Estimates, from a fitted model

For each compound: ML-estimated C11 [GPa]; ML-estimated energy of formation [eV/atom]; ML-estimated volume per atom [Å³]; ML-estimated highest zone-center phonon frequency [THz]
HfMg4Ge3: 135, -0.40, 19.74, 8.71
Co3MgF11: 87, -2.46, 12.08, 19.2
HoAuIn5: 106, -0.41, 23.5, 5.08
GeO: 95, -1.41, 15.04, 17.1
Cr2.85Br1.15: 98, -0.33, 16.99, 8.80
Co3P: 256, -0.40, 10.94, 13.0
SrK3Cl5: 41.3, -2.47, 31.1, 6.25
Ti0.8Au0.2C0.98: 419, -0.65, 10.79, 24.0
PMoMn: 360, -0.55, 12.72, 13.4
AlS: 125, -1.22, 20.9, 14.3
Al0.32Zn0.48Sb6.32W0.88: 102, -0.01, 26.5, 7.31
Nb2K2I2O11: 89, -1.77, 16.14, 26.9
Ru4In12La: 153, -0.26, 21.7, 6.86
K0.95V0.05: 4.99, 0.05, 70.1, 4.73
Nb0.79Mo0.21: 278, -0.06, 17.37, 6.94
C0.99B0.01: 1035, -0.02, 5.84, 41.5
PbPdO4: 225, -0.73, 12.08, 20.7
KI7B2: 16.0, -0.43, 38.4, 21.1
S0.05Ta0.95: 275, -0.12, 17.92, 8.99
MgAs: 95, -0.59, 21.7, 9.05
CuSn3Y5: 127, -0.75, 25.7, 6.15
Sm2Ti5Mn3O16: 297, -3.16, 11.28, 22.6
Lu2.9La0.1Al5O12: 337, -3.64, 10.64, 26.9
AgBiRb2Br6: 40.1, -1.22, 35.2, 5.37